# Properties predicted by machine learning (not simulated directly)

Within ML-r2SCAN meta-GGA, hexagonal NiCu5 intermetallic (space group P-62m, hexagonal) is found to have an estimated energy band gap of 0.00 eV. a FeB-type ZrGe (110)/tetragonal Cu2CdSnS4 (001) stack was studied in ML-r2SCAN+rVV10 (remark: this method failed a lab check), where its separation work equals 1.49 J m-2. monoclinic RaSbS2F (space group P2, monoclinic) was studied in ML-r2SCAN+rVV10, where its K_0 equals 29.8 GPa. Within ML-r2SCAN with HSE06's shift, 60.5P2O5–31.9SrO–7.6Bi2O3 glass (mol%) (remark: a learned potential made the glass; this method failed a lab check) is found to have an estimated optical band gap (Tauc) of 5.84 eV. hexagonal dysprosium manganese boride DyMn3B2 (space group P6/mmm, hexagonal) was studied in ML-r2SCAN meta-GGA, where its K_0 equals 145 GPa. Within ML-r2SCAN+rVV10, 47Al2O3–34K2O–19P2O5 glass (mol%) (remark: a learned potential made the glass) is found to have a formation energy of -2.85 eV/atom. Al replacing Pb in cubic PbF2 was studied in ML-DD-RSH-CAM (remark: further charges may be stable), where its (−/0) CTL above the VBM equals 5.89 eV. Within ML-r2SCAN+rVV10, amorphous Sn64Zn25In11 oxide (remark: a learned potential made the glass) is found to have a gravimetric density of 6.46 g/cm³.